| Compound | Space group | Method | Remark | Result |
|---|---|---|---|---|
| amorphous Sb29Si10S48Se13 | - | ML-HSE06 hybrid DFT | a learned potential made the glass | predicted electronic gap not counting tail states 2.47 eV |
| Ga4Pb3As | P-43m | ML-r2SCAN+rVV10 | - | shear modulus 11.6 GPa |